Estimated by a model fitted to DFT

ML-r2SCAN+rVV10 predicts that In(101) on LiTaO₃(101̄0) (lithium niobate type) (remark: this method failed a lab check: a work of adhesion's change between two substrates) has a work of separation of 0.44 J/m².